Output of a DFT surrogate for materials that may not exist (not calculations):

[ML-r²SCAN with HSE06 band edges] CsBCl4 (space group #62), Va_Cl defect (remark: further charges may be stable): transition level ε(+/0) measured from the VBM = 4.20 eV
[ML-r²SCAN with HSE06 band edges] SrZnAsF (space group P4/nmm), F vacancy (remark: further charges may be stable): transition level ε(+/0) measured from the VBM = 1.36 eV
[ML-hybrid DFT (HSE06)] Dy2O3 (dysprosium oxide) (space group #164), N_O defect (remark: further charges may be stable; 4f levels left out): transition level ε(+/0) measured from the VBM = 1.62 eV
[ML-r²SCAN with HSE06 band edges] ordered CdSi0.5Ge0.5P2 (space group #82), In_Cd defect (remark: further charges may be stable): transition level ε(+/0) measured from the VBM = 2.01 eV
[ML-r²SCAN+rVV10 with HSE06 band edges] Ga2Sr6Te3S6 (space group #21), Va_S defect (remark: further charges may be stable): transition level ε(+/0) measured from the VBM = 0.99 eV
[ML-r²SCAN+rVV10 with HSE06 band edges] BaSe (space group Fm-3m), K on Ba's site (remark: further charges may be stable): transition level ε(+/0) measured from the VBM = 0.08 eV
[ML-DD-RSH-CAM] LaRbSe2 (space group P21/c), interstitial Rb (remark: further charges may be stable): transition level ε(+/0) measured from the VBM = 3.43 eV
[ML-DD-RSH-CAM] ordered Mg0.5Zn0.5SiAs2 (space group #82), Va_As defect (remark: further charges may be stable): transition level ε(+/0) measured from the VBM = 0.63 eV
[ML-hybrid DFT (HSE06)] MgAs2 (space group P41212), As on Mg's site (remark: further charges may be stable): transition level ε(+/0) measured from the VBM = 1.08 eV
[ML-DD-RSH-CAM] InBiSe3 (space group #160), Zr_In defect (remark: further charges may be stable): transition level ε(+/0) measured from the VBM = 1.19 eV
[ML-hybrid DFT (HSE06)] sphene (calcium titanium silicate) (space group #15), Cu_Ti defect (remark: further charges may be stable): transition level ε(+/0) measured from the VBM = 0.48 eV
[ML-r²SCAN with HSE06 band edges] CaV2O6 (space group C2/m), W on V's site (remark: further charges may be stable): transition level ε(+/0) measured from the VBM = 3.38 eV
[ML-DD-RSH-CAM] Ba8P5H (space group #82), Va_H defect (remark: further charges may be stable): transition level ε(+/0) measured from the VBM = 1.40 eV
[ML-r²SCAN with HSE06 band edges] SrAl2O4 (strontium aluminate) (space group #4), Si_Al defect (remark: further charges may be stable): transition level ε(+/0) measured from the VBM = 5.80 eV
[ML-hybrid DFT (HSE06)] Ga2O3 (gallium oxide) (space group #12), H_i defect (remark: further charges may be stable): transition level ε(+/0) measured from the VBM = 4.21 eV
[ML-hybrid DFT (HSE06)] ordered AlSb0.75P0.25 (space group #121), Va_P defect (remark: further charges may be stable): transition level ε(+/0) measured from the VBM = 0.91 eV